Estimates from a network trained on simulations for known or invented materials (not first-principles results):

Mn2Ge2O7 in C2/m by ML-r2SCAN+U and HSE06 -> electronic dielectric constant 3.9
a-Ga8S14Se78 by an ML model of a learned potential -> density (d) 3.9 g/cm³
Sb (0001) on a Zr-ended CaZrO3 (010) substrate by ML-r2SCAN+rVV10 with HSE06 band edges -> n-type barrier height 3.0 eV
BaNbO6Sb in #146 by ML-r2SCANh -> electronic dielectric constant 3.5
ClNTh in #129 by ML-r²SCAN -> B0 85 GPa
Al2O6Ti3Zr9 in #129 by ML-HSE -> estimated VBM–CBM gap 0.0 eV
Au3InRb2V in #47, (010) face by ML-BEEF-vdW, on RPBE's structures -> ΔE_CO* (BEEF-vdW) -0.4 eV
AlO9V3 in #15, interstitial hydrogen atom, in the growth that favours it most by ML-r2SCAN with HSE06 band edges (remark: further charges may be stable) -> midgap formation energy -0.2 eV
Ca2InPd2 in #71 by ML-r²SCAN -> B0 65 GPa
single-layer ZrS2 supported on Ir (110) by ML-r2SCAN+rVV10 with HSE06 band edges (remark: this method failed a lab check) -> n-type barrier height 0.7 eV
a-As4Se96 by ML-r2SCAN+rVV10 (remark: a learned potential made the glass) -> formation energy E_f 0.1 eV per atom
Co3Ga4 in #12, one cobalt and one gallium atom with their lattice sites swapped, charge: 0 by ML-r²SCAN -> formation energy of a close antisite pair 1.0 eV
Al6Co7 in #139 by ML-GGA-PBEsol -> B0 194 GPa
ClO4Y3 in #63, chlorine self-interstitial, in the growth that favours it most by ML-r2SCAN with HSE06 band edges (remark: further charges may be stable) -> midgap formation energy 1.2 eV
I4/mmm In (101)/P-42m AgIn5Se8 (001) junction by ML-r2SCAN+rVV10 (remark: this method failed a lab check) -> work of interfacial separation 0.5 J/m^2
NaSrMn2Se4O12 in P21 by ML-r2SCAN+U -> me* 6 m_e
a-Ge64S5Sb31 by ML-r2SCAN+rVV10 (remark: a learned potential made the glass) -> mass per unit volume 5.5 g/cm³
LaYO3/La0.5Bi0.5In0.5Y0.5O3, (001) orientation, at the in-plane lattice constant of LaInO3 by an ML model of a dielectric-dependent hybrid + spin-orbit coupling (remark: this method failed a lab check) -> conduction band offset ΔEc (positive if lower in LaYO3) -2.1 eV
Ir6Li3Ru in #187, (30-31) face by ML-r2SCAN+rVV10 -> surface energy σ 2.5 J/m^2
O8P2SnZr in #12, at 300 K by ML-r²SCAN -> isotopically pure κph 1.6 W/m-K
Y16Al15SiO48 in P-1 by ML-GGA-PBEsol -> estimated VBM–CBM gap 0.0 eV
amorphous Ge51Ga44Ca5 oxide by ML-r2SCAN+rVV10 (remark: a learned potential made the glass) -> formation energy E_f -1.9 eV per atom
a-As22Ga5Ge33Se40 by ML-r2SCAN+rVV10 (remark: a learned potential made the glass) -> mass per unit volume 4.8 g/cm³
P2/c ScNbO4 (110)/Fm-3m BaS (100) junction by ML-r2SCAN+rVV10 (remark: this method failed a lab check) -> work of interfacial separation 0.7 J/m^2